Machine-learning estimates, not calculations

formula; case; theory; migration barrier [eV]
diamond-cubic Ge; Pᵢ diffusion, neutral charge state; estimated r2SCAN meta-GGA; 0.39
3C-SiC; Caᵢ diffusion, 2+ charge state; estimated r2SCAN meta-GGA; 2.26
wurtzite BeO; Scᵢ diffusion, 3+ charge state; estimated HSE06 hybrid DFT; 2.06
zincblende GaP; Mnᵢ diffusion, 1+ charge state; ML-estimated r2SCAN meta-GGA; 0.51